Learned estimates of DFT results for real and hypothetical materials (not simulated directly):

compound, symmetry, system, functional, remark, result
thorium nitride bromide, P4/nmm, "carbon substitutional on nitrogen, under the most favorable growth conditions for the defect", ML-r2SCAN+rVV10 with HSE06 band edges, further charges may be stable, ΔEf(q = +2) with the Fermi energy at the VBM -1.39 eV
ZnCaO2, Pna2_1, -, ML-r2SCAN, -, highest thickness coupling coefficient k_t² 26.35 %